Estimated by a model fitted to DFT

Pbcn AlTaO4(010) on Pmc21 ScAlN2(010) [wurtzite (10-10)] by ML-predicted r2SCAN+rVV10 => work of separation 2.9 J/m²
orthorhombic Bi<sub>2</sub>GeO<sub>5</sub>(100) grown on orthorhombic gold(III) oxide (100) by ML-predicted r2SCAN+rVV10 => work of separation 1.7 J/m²
F-43m CdS(110) on Cc Cu2GeS3(010) by ML-predicted r2SCAN+rVV10 => work of separation 0.5 J/m²
tetragonal dihafnium silicide (101) grown on orthorhombic BaPd(111) by ML-predicted r2SCAN+rVV10 => work of separation 2.3 J/m²
hexagonal dysprosium(10-10) grown on silicon carbide (110) [F-43m] by ML-predicted r2SCAN+rVV10 (remark: this method failed a lab check: work of separation) => work of separation 3.4 J/m²
rhenium(0001) on a rhenium diboride-type rhenium diboride (10−10) substrate by ML-predicted r2SCAN+rVV10 (remark: this method has passed no lab check, and failed one on pairs that react) => work of separation 5.2 J/m²
tetragonal germanium dioxide (100) grown on rhombohedral lithium tantalate (11-20) by ML-predicted r2SCAN+rVV10 => work of separation 2.7 J/m²
orthorhombic RuGa<sub>2</sub>(001) grown on indium monoselenide (0001) [P-6m2] by ML-predicted r2SCAN+rVV10 => work of separation 0.7 J/m²
orthorhombic platinum monogermanide (001) grown on orthorhombic Pd<sub>2</sub>B(101) by ML-predicted r2SCAN+rVV10 => work of separation 2.3 J/m²
cubic ZrRh<sub>3</sub>(111) grown on cubic ceria(110) by ML-predicted r2SCAN+rVV10 (remark: this method failed a lab check: work of separation) => work of separation 1.9 J/m²
tetragonal dicobalt boride (101) grown on cubic calcium(111) by ML-predicted r2SCAN+rVV10 => work of separation 2.7 J/m²
Cmcm NbB(111) on P42/mnm ZnSb2O6(100) by ML-predicted r2SCAN+rVV10 (remark: this method failed a lab check: work of separation) => work of separation 3.6 J/m²
CsCl-type PrHg(110) grown on cubic magnesium germanide (110) by ML-predicted r2SCAN+rVV10 (remark: this method failed a lab check: work of separation) => work of separation 1.6 J/m²
tetragonal HfSiS(001) grown on orthorhombic strontium stannate (010) by ML-predicted r2SCAN+rVV10 (remark: this method failed a lab check: work of separation) => work of separation 0.9 J/m²
orthorhombic zirconium digermanide (010) grown on cubic LuRh<sub>2</sub>(111) by ML-predicted r2SCAN+rVV10 => work of separation 3.8 J/m²
hexagonal Mo<sub>2</sub>GaC(0001) grown on orthorhombic Nb<sub>2</sub>B<sub>3</sub>(010) by ML-predicted r2SCAN+rVV10 => work of separation 4.6 J/m²
monoclinic Pt<sub>5</sub>Se<sub>4</sub>(001) grown on antifluorite dirhodium phosphide (110) by ML-predicted r2SCAN+rVV10 => work of separation 1.8 J/m²
Cmcm InPO4(011) on P63mc AlN(11-20) by ML-predicted r2SCAN+rVV10 => work of separation 1.5 J/m²
I4/mmm Th2N2Te(101) on P4mm PbTiO3(100) by ML-predicted r2SCAN+rVV10 => work of separation 2 J/m²
P4/mmm FeNi(001) on R-3c AlF3(01-12) by ML-predicted r2SCAN+rVV10 (remark: this method failed a lab check: work of separation) => work of separation 0.7 J/m²
Fm-3m Co2FeAl(111) on Fm-3m Al(110) by ML-predicted r2SCAN+rVV10 => work of separation 4.4 J/m²
monoclinic Zn<sub>3</sub>Mo<sub>2</sub>O<sub>9</sub>(101) grown on tetragonal barium trisulfide (001) by ML-predicted r2SCAN+rVV10 => work of separation 0.5 J/m²
P63/mcm Sc5Si3(10-10) on Fm-3m BaO(100) by ML-predicted r2SCAN+rVV10 (remark: this method failed a lab check: work of separation) => work of separation 1.5 J/m²
tetragonal Ti<sub>5</sub>Se<sub>4</sub>(110) grown on orthorhombic Cu<sub>3</sub>Sn(001) by ML-predicted r2SCAN+rVV10 => work of separation 1 J/m²
Pm-3m CoGa(110) on P42/ncm AuI(001) by ML-predicted r2SCAN+rVV10 (remark: this method failed a lab check: work of separation) => work of separation 0.4 J/m²
cubic lanthanum tristannide (111) grown on chalcopyrite magnesium germanium phosphide (100) by ML-predicted r2SCAN+rVV10 (remark: this method failed a lab check: work of separation) => work of separation 1.2 J/m²
CsCl-type SmRh(110) grown on orthorhombic FeAl<sub>6</sub>(001) by ML-predicted r2SCAN+rVV10 => work of separation 3 J/m²
C15 ScNi<sub>2</sub>(110) grown on cubic copper(I) iodide (110) by ML-predicted r2SCAN+rVV10 (remark: this method failed a lab check: work of separation) => work of separation 1.8 J/m²
cubic sodium sulfide (111) grown on tetragonal silver aluminum sulfide (110) by ML-predicted r2SCAN+rVV10 => work of separation 0.4 J/m²
bcc niobium(100) grown on fcc platinum(100) by ML-predicted r2SCAN+rVV10 => work of separation 5.5 J/m²
rhodium(111) on a MnP-type nickel monosilicide (011) substrate by ML-predicted r2SCAN+rVV10 (remark: this method has passed no lab check, and failed one on pairs that react) => work of separation 4.4 J/m²
trigonal Zr<sub>5</sub>Te<sub>6</sub>(11-20) grown on monoclinic Nb<sub>2</sub>Se<sub>3</sub>(10-1) by ML-predicted r2SCAN+rVV10 => work of separation 0.9 J/m²